Estimates, from a fitted model

For each compound: ML-estimated longitudinal acoustic velocity [km/s]; ML-estimated volume modulus [GPa]; ML-estimated thermal conductivity [W/(m K)]; ML-estimated Debye temperature Θ_D [kelvins]
ErGeCu, 4.53 100 6.0 342
La4Zn2GePdO11, 5.6 140 2.19 389
Na0.9Rb0.1Br, 3.20 19 1.64 205
monoclinic BS4SnY (P21), 4.30 42 1.11 276
Li2Ga0.01Ge0.99Se3, 3.43 31 2.20 230
Eu6Hg2Bi4S17, 3.62 57 0.89 207
hexagonal Ca2ZnSb2 (P63/mmc), 4.08 43 1.50 255
LuNi0.95Co0.05Sb, 4.48 110 3.58 316
Na2Sn2Cd3S8, 3.53 30 1.28 205
SmSbPt, 4.07 110 2.59 254
InZn3S7, 4.82 64 2.10 300
CuZnBSe3, 4.73 80 2.00 287
RbV0.2Ir0.8F6, 2.57 17 1.06 184
In0.64Ga0.3Fe0.06Sb0.75As0.25, 3.79 53 2.37 220
Sr2TiH2O5, 5.7 71 2.11 407
Rh6Ru23, 6.5 300 84 505